Approximate values: calculated results with some random noise added.

Estimated upper bound to the energy barrier for migration in three dimensions for migration of the C_N–V_N pair in tantalum(III) nitride (TaN) (P-6m2, WC-type) (approximate DFT (r2SCAN)): about 7.66 eV.
The approximate DFT (r2SCAN) data give the energy on the Ga site in the eighth atomic layer of In0.5Ga0.5P relative to the main interface site for Mn in place of Al, Ga or In at the interface of In0.5Al0.5P on In0.5Ga0.5P(001) (1.55×10¹⁴ per cm²) as about 0.02 eV.
Here the Eb ((N_O–N_O) (q = +1) formed from N_O (q = -1) + N_O (q = +2), energy released on pairing) for N_O–N_O in monoclinic zirconium oxide (P2_1/c) is given by approximate hybrid DFT (HSE06) as 2.18 eV.
For the change in electron Schottky barrier height for the selenium interstitial at site 3 (1 Ti and 6 Si neighbours) in an amorphous Ti0.50Si0.50 contact layer on silicon (sample 22), the approximate r²SCAN (VASP, relaxed) value is about -0.03 eV.
The approximate r²SCAN+rVV10 with HSE06 band edges result for the valence band offset ΔEv (positive if lower in La2O2S) of ZnGa2Se4(001) on La2O2S(01-11) is about 1.47 eV.
